Surrogate-model predictions

formula	theory	remark	result
CeO$_{2}$(110)/Bi$_{2}$GeTe$_{4}$(0001) stack	estimated r²SCAN+rVV10	-	work of interfacial separation 0.4 J/m²
ScPt$_{3}$(100)/Si(100) stack	estimated r²SCAN+rVV10	this method failed a lab check: work of separation	work of interfacial separation 5.3 J/m²
ZnAl$_{2}$Te$_{4}$(100)/LiBr(100) stack	estimated r²SCAN+rVV10	-	work of interfacial separation 0.1 J/m²
BaNb$_{4}$O$_{6}$(001)/InN(11$\bar{2}$0) stack	estimated r²SCAN+rVV10	this method failed a lab check: work of separation	work of interfacial separation 2.1 J/m²
P2/c GdTaO4(001) on Cm AlGa3N4(010) [wurtzite (11-20)]	estimated r²SCAN+rVV10	-	work of interfacial separation 2.5 J/m²
BaMoO$_{3}$(110)/CuAl$_{2}$(110) stack	estimated r²SCAN+rVV10	-	work of interfacial separation 1.8 J/m²
interface between Ru(0001) and LaAlO$_{3}$(11$\bar{2}$0)	estimated r²SCAN+rVV10	this method failed a lab check: a work of adhesion's change between two substrates	work of separation (WoS) 1.5 J/m²
Pt(111)/NbTe$_{4}$(110) stack	estimated r²SCAN+rVV10	-	work of interfacial separation 1.6 J/m²
Ir(001) on LaPO4(010) (monazite structure)	estimated r²SCAN+rVV10	this method failed a lab check: a work of adhesion's change between two substrates	work of separation (WoS) 0.9 J/m²
Ni$_{3}$N(11$\bar{2}$1)/SrCaGe(001) stack	estimated r²SCAN+rVV10	this method failed a lab check: work of separation	work of interfacial separation 2.1 J/m²
P-3m1 NiTe2(0001) on Pnnm CuSe2(010)	estimated r²SCAN+rVV10	-	work of interfacial separation 0.4 J/m²
Ni(111) on ZrO2(110) (polar orthorhombic hafnia structure)	estimated r²SCAN+rVV10	this method failed a lab check: a work of adhesion's change between two substrates	work of separation (WoS) 1.8 J/m²
Al(100)/triclinic HfZrO$_{4}$(001) [baddeleyite (001)] stack	estimated r²SCAN+rVV10	this method failed a lab check: work of separation	work of interfacial separation 1.3 J/m²
Ag(001) on PtSi(111) (MnP structure)	estimated r²SCAN+rVV10	this method has passed no lab check, and failed one on pairs that react	work of separation (WoS) 2.1 J/m²
hexagonal NbN(10$\bar{1}$0)/ZnTe(111)A stack	estimated r²SCAN+rVV10	this method failed a lab check: work of separation	work of interfacial separation 0.5 J/m²
Bi$_{2}$MoO$_{6}$(100)/NaN$_{3}$(01$\bar{1}$2) stack	estimated r²SCAN+rVV10	-	work of interfacial separation 0.5 J/m²
Rb$_{2}$HgO$_{2}$(110)/PbTi$_{3}$O$_{7}$(100) stack	estimated r²SCAN+rVV10	-	work of interfacial separation 0.7 J/m²
VTc(110)/CuS$_{2}$(110) stack	estimated r²SCAN+rVV10	-	work of interfacial separation 3.5 J/m²
Au(100)/Ba$_{5}$Sb$_{4}$(100) stack	estimated r²SCAN+rVV10	this method failed a lab check: work of separation	work of interfacial separation 1.9 J/m²
Ti$_{2}$AlN(0001)/WS$_{2}$(0001) stack	estimated r²SCAN+rVV10	this method failed a lab check: work of separation	work of interfacial separation 1.8 J/m²
TiO$_{2}$(110) [P4$_{2}$/mnm]/CeO$_{2}$(111) stack	estimated r²SCAN+rVV10	-	work of interfacial separation 1 J/m²
Ag$_{2}$O$_{3}$(010)/TiO$_{2}$(112) [I4$_{1}$/amd] stack	estimated r²SCAN+rVV10	-	work of interfacial separation 1.4 J/m²
R-3m CuCrO2(1-102) on Ibam Na3AgO2(110)	estimated r²SCAN+rVV10	-	work of interfacial separation 1.5 J/m²
Fm-3m NaCl(100) on Fm-3m Xe(100)	estimated r²SCAN+rVV10	-	work of interfacial separation 0.1 J/m²
PtSi(100)/La$_{2}$O$_{2}$Se(0001) stack	estimated r²SCAN+rVV10	this method failed a lab check: work of separation	work of interfacial separation 1.8 J/m²
BaO(100)/AlSb(100) stack	estimated r²SCAN+rVV10	-	work of interfacial separation 1.1 J/m²
Nb$_{3}$B$_{2}$(100)/Y$_{6}$WO$_{12}$(01$\bar{1}$2) stack	estimated r²SCAN+rVV10	this method failed a lab check: work of separation	work of interfacial separation 2.5 J/m²
Rh(100)/BaB$_{2}$Se$_{6}$(001) stack	estimated r²SCAN+rVV10	this method failed a lab check: work of separation	work of interfacial separation 2 J/m²
interface between Pd(001) and Zr-ended ZrB$_{2}$(0001)	estimated r²SCAN+rVV10	this method has passed no lab check, and failed one on pairs that react	work of separation (WoS) 5.7 J/m²
Pm-3m TiRe(100) on I4/mmm KrF2(112)	estimated r²SCAN+rVV10	this method failed a lab check: work of separation	work of interfacial separation 6.8 J/m²
interface between Al(111) and WO$_{3}$(010)	estimated r²SCAN+rVV10	this method failed a lab check: a work of adhesion's change between two substrates	work of separation (WoS) 1.6 J/m²
MgPd(100)/HfW$_{2}$(111) stack	estimated r²SCAN+rVV10	-	work of interfacial separation 4.4 J/m²